Machine-learning estimates, not calculations

We ran surrogate r²SCAN+rVV10 on an YSi2(001) [I4_1/amd]/BeSe(110) [F-43m] stack (remark: this method failed a lab check: work of separation) and found that its interface separation energy is 0.34 J/m².

We ran surrogate r²SCAN+rVV10 on a SrNbO3(010) [Pnma]/Nb3Ge(100) [Pm-3n] stack and found that its interface separation energy is 2.7 J/m².

We ran surrogate r²SCAN+rVV10 on a RuAl(100) [Pm-3m]/V8N(100) [P4_2/mnm] stack and found that its interface separation energy is 7.03 J/m².

We ran surrogate r²SCAN+rVV10 on a Pt3Si(10-1) [C2/m]/ZrSe3(001) [P2_1/m] stack (remark: this method failed a lab check: work of separation) and found that its interface separation energy is 0.91 J/m².

When a Pd5B2(100) [C2/c]/MnAs(10-10) [P6_3/mmc] stack is calculated with surrogate r²SCAN+rVV10, the interface separation energy is 2.13 J/m².

When a Hf2S(10-10) [P6_3/mmc]/CrI3(0001) [R-3] stack is calculated with surrogate r²SCAN+rVV10 (remark: this method failed a lab check: work of separation), the interface separation energy is 0.72 J/m².

We ran surrogate r²SCAN+rVV10 on a NdPt2(111) [Fd-3m]/Co2Si(001) [Pnma] stack and found that its interface separation energy is 3.54 J/m².

When a Pd2B(101) [Pnnm]/ZnS(100) [F-43m] stack is calculated with surrogate r²SCAN+rVV10 (remark: this method failed a lab check: work of separation), the interface separation energy is 1.46 J/m².

When Cmce Ga(111) on R-3m Ca2AsI(0001) is calculated with surrogate r²SCAN+rVV10 (remark: this method failed a lab check: work of separation), the interface separation energy is 0.29 J/m².

We ran surrogate r²SCAN+rVV10 on Y(0001) on TaC(110) (rock salt structure) (remark: this method has passed no lab check, and failed one on pairs that react) and found that its work of interfacial separation per unit area is 4.65 J/m².

We ran surrogate r²SCAN+rVV10 on a XeF4(10-2) [P2_1/c]/ZnSe(100) [F-43m] stack and found that its interface separation energy is 0.84 J/m².

When a Pd3B(001) [Pnma]/AlGaN2(100) [Pmc2_1] [wurtzite (11-20)] stack is calculated with surrogate r²SCAN+rVV10 (remark: this method failed a lab check: work of separation), the interface separation energy is 2.35 J/m².

When a Ti5Si3(0001) [P6_3/mcm]/TiRe(111) [Pm-3m] stack is calculated with surrogate r²SCAN+rVV10, the interface separation energy is 5.81 J/m².

When Fm-3m SrF2(111) on I41/a CaWO4(001) is calculated with surrogate r²SCAN+rVV10, the interface separation energy is 0.83 J/m².

When a Nb2B3(010) [Cmcm]/NiSb2(101) [Pnnm] stack is calculated with surrogate r²SCAN+rVV10, the interface separation energy is 2.78 J/m².

We ran surrogate r²SCAN+rVV10 on a Sr2Nb5O9(001) [P4/mmm]/InAs(100) [F-43m] stack (remark: this method failed a lab check: work of separation) and found that its interface separation energy is 1.25 J/m².

When a BeF2(10-10) [P3_121]/TeO2(100) [P4_12_12] stack is calculated with surrogate r²SCAN+rVV10, the interface separation energy is 0.73 J/m².

When a NdSb(100) [Fm-3m]/Lu2Ti2O7(100) [Fd-3m] stack is calculated with surrogate r²SCAN+rVV10 (remark: this method failed a lab check: work of separation), the interface separation energy is 1.07 J/m².

We ran surrogate r²SCAN+rVV10 on a Ti3InN(110) [Pm-3m]/Cu6Sn5(100) [C2/c] stack and found that its interface separation energy is 3.31 J/m².

We ran surrogate r²SCAN+rVV10 on Pmmn RuB2(100) on I4/mcm Ta2Ni(101) and found that its interface separation energy is 4.9 J/m².

We ran surrogate r²SCAN+rVV10 on a Ti4O5(100) [I4/m]/Ti3InN(100) [Pm-3m] stack and found that its interface separation energy is 2.99 J/m².

When a HfZrO4(101) [P-1] [baddeleyite (-101)]/BaS3(101) [P-42_1m] stack is calculated with surrogate r²SCAN+rVV10, the interface separation energy is 0.71 J/m².

When an YNi2(111) [Fd-3m]/C(111) [Fd-3m] stack is calculated with surrogate r²SCAN+rVV10 (remark: this method failed a lab check: work of separation), the interface separation energy is 4.74 J/m².

When the Mg(0001)–Ta-terminated 211 MAX-type Ta2AlC(0001) interface is calculated with surrogate r²SCAN+rVV10 (remark: this method has passed no lab check, and failed one on pairs that react), the work of interfacial separation per unit area is 3.15 J/m².